Values estimated by a neural network for materials that may not exist:

At the ML-r2SCAN level, CaNiPd6 in P63/mmc shows an energy gain of the FM state over the most stable alternative spin configuration of 4 meV per magnetic atom.
According to ML-r2SCAN, Ga25Fe11 in P21/m has an avg. Im ε_inter for λ from 800 to 2500 nm of 39.1.
According to ML-r²SCAN+rVV10, P63/mmc Zr(10-10) deposited on Fd-3m HfW2(111) has a shortest interfacial contact distance of 2.73 Å.
At the ML-r2SCAN level, La7Zr7Zn3Co28Rh35 in P4/m shows a Debye characteristic temperature of 338 K.
At the ML-r2SCAN level, Pd2MnIn in Fm-3m shows a DOS spin polarization at E_F of -21 %.
At the ML-r2SCAN level, La3Au3Ga2 in Cmcm shows an ε_2^inter(0.75 eV) of 53.
According to ML-r²SCAN+rVV10, CsGdTe2 in R-3m has a ΔE to next VB (same spin) of 0.001 eV.
At the ML-r2SCAN level, Bi4Ti3O12 in I-43d shows a volume per atom of 16.3 Å^3/atom.
At the ML-r2SCAN level, AgPd2Gd5 in I4/mmm shows a C44 of 22.6 GPa.
At the ML-r2SCAN level, ScMoCr4 in F-43m shows a spectral reflectance R(λ) at 550 nm of 67.5 %.
At the ML-r2SCAN level, Ca3Pd4Sn4 in Immm shows a real dielectric function ε_1(633 nm) of -6.8.
According to ML-r2SCAN, Zr3As9Ru3Rh2 in P-62m has an electrical resistivity times electron MFP of 32.0 ×10⁻¹⁶ Ω m².
According to ML-r²SCAN+rVV10, C14H20O6NiS4 in P-1 has a C12 of 10 GPa.
At the ML-r²SCAN+rVV10 level, I41/amd YSi2(001) deposited on Pm-3m HfRu(100), coincidence cell 3 shows a contact potential difference (CPD) of 0.37 eV.
According to ML-r2SCAN, La6Zn4AgIr2 in R-3m has a L* (CIELAB colour) of 78.1.
According to ML-r²SCAN shifted to the HSE06 gap, Li2ZnSnS4 in Pmn21 has a 589 nm absorption coefficient due to k-conserving transitions of 0.0 per μm.